Approximate values from a learned model for real and hypothetical materials:

At the ML-r²SCAN+rVV10 level, BaLaThCu3Bi3Sb (Cc) shows a bulk modulus B0 of 68 GPa. According to ML-r2SCAN, Co84B12Ni4 glass (remark: a learned potential made the glass; the modulus is about 15% above a fully relaxed glass's) has an E-modulus of 161 GPa. According to ML-r2SCAN, MgB2GeN4 (Pmn2_1) has an ε_elec from r2SCAN of 4.69. At the ML-r2SCAN level, ZnSbO3 (R3) shows a mean κ_lat at 300 K with no phonon–isotope scattering (r2SCAN phonon BTE) of 1.80 W/mK.